Estimated by a model fitted to DFT

compound, theory, work of separation [J/m²]
tetragonal ZnSnP2(110) grown on cubic ScN(100), surrogate r2SCAN+rVV10, 0.69
marcasite-type OsSb2(101) grown on cubic CaO(100), surrogate r2SCAN+rVV10, 0.76
rhombohedral HgIn(01-12) grown on tetragonal Ti2N(111), surrogate r2SCAN+rVV10, 2.41
tetragonal Mo5Si3(110) grown on C15 ScNi2(110), surrogate r2SCAN+rVV10, 4.5